HfPd9In2 (space group P4/mmm) was studied in ML-r2SCAN, where its minimum unscreened ħω_p over polarizations equals 3.07 eV.